Machine-learning estimates, not calculations

Formula & Symmetry & Case & Method & Remark & Result \\
\hline
monoclinic HfO2 & P21/c & Mg on Hf's site next to interstitial O & ML-predicted HSE06 hybrid DFT & shallow levels aren't counted & E(4-/2-) - E_VBM 3.04 eV \\
antiferrodistortive SrTiO3 & - & nickel interstitial next to cadmium on the strontium site & ML-estimated HSE06 hybrid DFT & - & pair binding energy for (Cd_Sr-Ni_i)⁰ formed from Cd_Sr⁰ + Ni_i⁰ (> 0 is attractive) 0.39 eV \\
Si & - & beryllium interstitial next to a substitutional sulfur dopant & ML-HSE06 hybrid DFT & shallow levels aren't counted & E_CBM - E(+/2+) 0.69 eV \\
rutile TiO2 & P42/mnm & Cl on O's site next to interstitial Mn & estimated HSE06 hybrid DFT & - & pair binding energy for (Cl_O-Mn_i)⁷⁺ formed from Cl_O³⁺ + Mn_i⁴⁺ (> 0 is attractive) -0.56 eV \\